# Surrogate-model predictions for possibly hypothetical materials (not simulated directly)

With ML-r²SCAN+rVV10, we obtain for a (031) slab of Ga₃Ge₂Te in No. 62 a surface energy of 0.76 J/m2.
Calculations on the (001) surface of LaMg5Bi9Se9S11 in Cm with ML-r²SCAN yield a surface energy of 0.24 J/m2.
With ML-r²SCAN, we obtain for a (130) slab of RbNaTiO₃ in No. 63 a surface energy of 0.59 J/m2.
Calculations on a (0001) slab of Ti₂Mo₂C₃ in No. 166 with ML-r²SCAN yield a surface energy of 2.40 J/m2.